ordered Hg₀.₄Cd₀.₄Zn₀.₂Te (No. 119) was studied in ML-r²SCAN+rVV10, where its conduction-band effective mass parallel to the ab plane equals 0.049 mₑ. Within ML-r²SCAN+rVV10, Bi1 Cl6 Cs1 Hg1 (No. 149) is found to have a conduction-band effective mass parallel to the ab plane of 1.25 mₑ. Within ML-r2SCAN meta-GGA, Ca1 La2 Te4 (No. 139) is found to have a conduction-band effective mass parallel to the ab plane of 0.31 mₑ. Within ML-r2SCAN meta-GGA, Cl3 Sc1 (No. 167) is found to have a conduction-band effective mass parallel to the ab plane of 3.4 mₑ. Within ML-r2SCAN meta-GGA, F6 Li1 Ni1 Tl1 (No. 102) is found to have a conduction-band effective mass parallel to the ab plane of 0.69 mₑ. Ba1 In1 Li1 Na1 P2 (No. 81) was studied in ML-r2SCAN meta-GGA, where its conduction-band effective mass parallel to the ab plane equals 0.70 mₑ. Ca2 F1 O3 Sc1 (No. 129) was studied in ML-r2SCAN meta-GGA, where its conduction-band effective mass parallel to the ab plane equals 0.60 mₑ. Ba8 Hg1 La4 O24 W3 (No. 139) was studied in ML-r2SCAN meta-GGA, where its conduction-band effective mass parallel to the ab plane equals 1.01 mₑ. H1 O1 Se1 U1 (No. 160) was studied in ML-r²SCAN+rVV10, where its conduction-band effective mass parallel to the ab plane equals 7.0 mₑ. Within ML-r²SCAN+U, Ba3 Ce1 Mn2 O12 Ti2 (No. 166) is found to have a conduction-band effective mass parallel to the ab plane of 4.4 mₑ. Al3 F18 H3 K8 Mg2 (No. 123) was studied in ML-r2SCAN meta-GGA, where its conduction-band effective mass parallel to the ab plane equals 0.82 mₑ. Within ML-r²SCAN+rVV10, Bi1 Br6 Rb1 Sn1 (No. 149) is found to have a conduction-band effective mass parallel to the ab plane of 0.66 mₑ.